Machine-learning estimates, not calculations

With estimated r2SCAN, we obtain for Sb_int(0) in Al2O3 (R-3c) (corundum) a migration barrier of 1.51 eV. Calculations on Nb_Ti–V_Ti pair in TiC (Fm-3m) (rock-salt) with ML-estimated r2SCAN yield a diffusion barrier of 5.4 eV. Calculations on interstitially diffusing I [+1] in ZrSiO4 (I41/amd) (zircon-type) with surrogate r2SCAN yield a migration enthalpy of 0.31 eV. Calculations on Mo(Zn) diffusing via V(Zn) in the 0 charge state in ZnTe (zinc-blende) with ML-predicted r2SCAN yield a migration barrier of 1.59 eV. Calculations on As migration by the interstitial mechanism in GaN (P63mc) (wurtzite, charge +5) with estimated r2SCAN yield a migration energy of 2.03 eV. Calculations on Cr migration by the interstitial mechanism in BeO (P63mc) (wurtzite, charge +2) with estimated r2SCAN yield a migration energy of 1.64 eV. With ML-predicted r2SCAN, we obtain for the -2 state of diffusing Ge interstitials in SnO (P4/nmm) (tetragonal) a migration barrier of 0.97 eV. With ML-r2SCAN, we obtain for vacancy-assisted P on Ta sites (with V_Ta) in WC-type TaN a diffusion barrier of 3.71 eV. With surrogate r2SCAN, we obtain for migration of interstitial manganese in Ge (Fd-3m) (diamond-cubic, charge +3) a migration enthalpy of 0.67 eV. With estimated r2SCAN, we obtain for substitutional Al on the Ru sublattice diffusing with a Ru vacancy in hcp Ru an activation energy for migration of 2.1 eV. Calculations on Ag migration by the interstitial mechanism in Si2N2O (Cmc21) (orthorhombic, charge +2) with estimated HSE06 yield a migration barrier of 0.68 eV. Calculations on Nb_Si with a neighbouring V_Si in the 0 charge state in SiC (4H) with surrogate r2SCAN yield a hopping barrier for long-range diffusion of 5.23 eV. Calculations on Si hopping via vacancies in InGaAs2 (P-4m2) (ordered zinc-blende, on As's site, paired with a vacancy of As, charge -2) with ML-predicted HSE06 yield a rate-limiting migration barrier of 2.49 eV. With ML-predicted HSE06, we obtain for interstitially diffusing Br [-1] in GaSb (zinc-blende) a migration barrier of 0.94 eV. Calculations on S(i)^+2 in Si3N4 (β-phase) with ML-predicted r2SCAN yield a migration barrier of 0.72 eV. With ML-estimated HSE06, we obtain for the interstitial Cr atom in the +4 charge state in tetragonal ZrO2 a migration enthalpy of 2.35 eV.